Wherever a method is named below, the value is a machine-learned estimate of what it would give, not a calculation or measurement. Some random noise has been added.

Turning to Cr(110) on TiB(101) (FeB structure) with S at a dose of 1.2e15 cm^-2 trapped beneath the film (remark: this method has passed no lab check, and failed one on pairs that react), the ML-predicted r2SCAN+rVV10 relaxed interfacial work of separation amounts to 1.3 J/m².
Modelling NiAs (NiAs type) on SiGe(001) with an interstitial Mn atom at the interface (remark: an idealized interface) with ML-predicted r2SCAN, one finds that the interface segregation energy (lowest-energy interface site minus semiconductor bulk site) is -2.3 eV.
What does ML-predicted HSE06 give for the binding energy (neutral pair relative to its separate neutral parts, positive if bound) of Si2N2O containing an extra Nb atom between lattice sites and substitutional Mg on the N site as nearest neighbours? 4.4 eV.
We consider the complex formed when one N atom in an interstitial position joins a single N2V defect in germanium (remark: all defects neutral), for which the ML-predicted HSE06 interstitial trapping energy is about 2.7 eV.
Question: For an interface between NbGe2 and SiGe(110) containing a single Hf interstitial (remark: an idealized interface), what is the interfacial segregation energy in ML-predicted r2SCAN? Answer: about -3.4 eV.
Next is rock salt-type NaCl(110) covered first with 6.4 N atoms per square nanometre and then with Pb(111) (remark: this method failed a lab check: a work of adhesion's change between two substrates), where ML-predicted r2SCAN+rVV10 puts the relaxed work of separation (cost per unit area of detaching the film, with the impurity on the more favourable face) at 0.3 J/m².
Using ML-predicted r2SCAN, we find that the relaxed film-substrate work of separation for an overlayer of Sc(0001) on CrB-type VB(111) with B at an areal density of 6.9 nm^-2 at the buried interface (remark: not checked against measurements) is 4.0 J/m².
The ML-predicted r2SCAN result for the segregation energy per atom (most stable interface position minus a position inside the semiconductor) of an extra Pd atom between lattice sites at the plane of contact between amorphous Ga0.9Al0.1O1.5 and Si(001) (remark: an idealized interface; a learned potential made the glass) is -0.1 eV.
For reference, the ML-predicted HSE06 pair binding energy (neutral charge states, negative if unbound) for ZnO with the Se_O substitutional defect sitting right next to a single Nb interstitial is about -0.73 eV.
Modelling a complex of N on the S sublattice and an extra Pd atom on the monolayer at nearest-neighbour separation in monolayer WS2 (remark: all defects neutral) with ML-predicted HSE06, one finds that the pairwise binding energy is 2.6 eV.
For the nearest-neighbour pair of Sb at a site normally held by Se and one Fe atom in place of a host Mo atom in monolayer MoSe2, ML-predicted HSE06 gives the defect-pair binding energy (all species neutral, positive for attraction) as 1.0 eV.
Note that the ML-predicted HSE06 binding energy (energy released when two neutral defects form a neutral pair) for H occupying one Si site and an extra Li atom between lattice sites in adjacent positions in the SiGe, ordered as zinc blende (the real alloy is random) lattice is 1.8 eV.
